Within ML-r²SCAN+rVV10 with HSE06 band edges, P42/mmc PtS(100) on Fd-3m Ge(111), fit 2 is found to have a valence band offset (PtS relative to Ge) of -0.7 eV. Ra₂LaTe(20-21) (P-6m2, hexagonal) was studied in ML-r²SCAN+rVV10, where its γ_surf equals 0.4 J m⁻². the Ba₀.₅Sr₀.₅Hf₀.₅Sn₀.₅O₃/LaInO₃ heterojunction, (001) orientation, at the in-plane lattice constant of PrScO₃ was studied in an ML model of a dielectric-dependent hybrid + spin-orbit coupling (remark: this method failed a lab check), where its valence band offset (Ba₀.₅Sr₀.₅Hf₀.₅Sn₀.₅O₃ relative to LaInO₃) equals -0.8 eV. Within ML-DFT-r2SCAN, Ca₃GaAl(101) (Cmcm, orthorhombic) is found to have an E_ads(C) from r2SCAN of 2.5 eV. La₃O (P6₂22, hexagonal) was studied in ML-DFT-PBEsol, where its formation energy equals -1.4 eV atom⁻¹. Tl₂Hg₃HCl₆ (Cm, monoclinic) was studied in ML-r²SCAN+rVV10, where its m_e* equals 0.9 m_e. Within ML-r²SCAN with HSE06 band edges, a Ta₅As₄/c-BN(001) Schottky junction (remark: this method failed a lab check) is found to have an n-type Schottky barrier of 3.3 eV. Within ML-r²SCAN with HSE06's shift, amorphous Si-Sr-Ca-O-N (cation ratio Si:Sr:Ca = 72:23:5, N/(N+O) = 0.48) (remark: a learned potential made the glass; this method failed a lab check) is found to have a predicted optical band gap (Tauc) of 4.9 eV. a Fm-3m Pb(111) contact to P-42₁m BaS₃(001) was studied in ML-r²SCAN+rVV10 with HSE06 band edges (remark: this method failed a lab check), where its n-type Schottky barrier equals 0.5 eV. Within ML-r²SCAN, quasi-harmonic to first order, BiNbO₄ (bismuth niobate) (C2/c, monoclinic) is found to have a r2SCAN-calculated average linear thermal expansivity at T = 300 K of 11 ppm/°C. Within ML-DFT-r2SCAN, GaNbO₄ (gallium niobate) (C2/m, monoclinic) is found to have a static k value of 16. Within ML-DD-RSH-CAM, a V_{Sb} center in Be₂GeSiSb₄ (I-4, tetragonal) (remark: further charges may be stable) is found to have a (0/-) CTL above the VBM of 0.4 eV. Within ML-DFT-HSE06, AgZn₂AlTe₄ (I-42m, tetragonal) is found to have an ε_∞ of 7.4. FeCo₂B₂(001) (I4/mmm, tetragonal) was studied in ML-DFT-r2SCAN, where its work function φ equals 4.4 eV. Y₈Si₃Te₄Se (R-3m, rhombohedral) was studied in ML-r²SCAN+rVV10, where its plasma frequency ω_p equals 3.3 eV. Within ML-DFT-r2SCAN, the (21-30) surface of Zr2Re3Sc (P63/mmc) is found to have a work function φ of 3.7 eV.